Rough figures, taken from calculations and perturbed at random

| formula | case | method | remark | result |
|---|---|---|---|---|
| α-Al2O3 | interstitial Li atom in the +1 charge state | approximate HSE06 | - | activation energy for migration (within the (0 0 1) plane) 2.52 eV |
| hexagonal La2O3 | Cl_O-V_O pair with charge +3 | approximate r2SCAN | The guest and the vacancy have formal charges of one sign, so they may repel, and be kept together only by the definition; In r2SCAN a form with the empty site further from the guest, or the host further rearranged, lies up to 0.2 eV below the lowest compact form | migration enthalpy (within the (0 0 1) plane) 0.8 eV |
| Ge | F(i)^-1, diamond-cubic | approximate r2SCAN | - | diffusion barrier (in all three dimensions) 0.27 eV |